Surrogate-model predictions

At the ML-estimated r2SCAN+rVV10 level, Ti3AlN(110) with a rhodium(111) overlayer shows a work of interfacial separation of 5.72 J m-2.
At the ML-estimated r2SCAN+rVV10 level, silver gallium telluride (103) with a tungsten disulfide (0001) overlayer shows a work of interfacial separation of 0.22 J m-2.
According to ML-estimated r2SCAN+rVV10, Ta5B6(010) with a Pt2Ge3(100) overlayer has a work of interfacial separation of 4.01 J m-2.
According to ML-estimated r2SCAN+rVV10, scandium trialuminide (110) with a dicobalt silicide (001) overlayer has a work of interfacial separation of 3.48 J m-2.
At the ML-estimated r2SCAN+rVV10 level, rubidium iodide (110) with a boron subphosphide (10-11) overlayer shows a work of interfacial separation of 0.74 J m-2.
At the ML-estimated r2SCAN+rVV10 level, barium indate (100) with a zinc aluminum telluride (100) overlayer shows a work of interfacial separation of 1.54 J m-2.
At the ML-estimated r2SCAN+rVV10 level, a film of tantalum(110) on Nb-terminated niobium diboride (0001) (aluminium diboride structure) (remark: this method has passed no lab check, and failed one on pairs that react) shows a work of separation (WoS) of 5.57 J m-2.
According to ML-estimated r2SCAN+rVV10, tungsten disilicide (001) with an indium(001) overlayer has a work of interfacial separation of 1.6 J m-2.
At the ML-estimated r2SCAN+rVV10 level, P63/mmc TiSe(10-10) on Fm-3m LaMg3(110) shows a work of interfacial separation of 1.38 J m-2.
At the ML-estimated r2SCAN+rVV10 level, a film of silver(001) on yttrium hexaboride (111) (calcium hexaboride structure) (remark: this method has passed no lab check, and failed one on pairs that react) shows a work of separation (WoS) of 1.45 J m-2.
At the ML-estimated r2SCAN+rVV10 level, I4/mcm CoSn2(110) on Pm-3m ScRh3(100) shows a work of interfacial separation of 3.45 J m-2.
According to ML-estimated r2SCAN+rVV10, titanium monoboride (210) with a niobium tetratelluride (111) overlayer has a work of interfacial separation of 2.26 J m-2.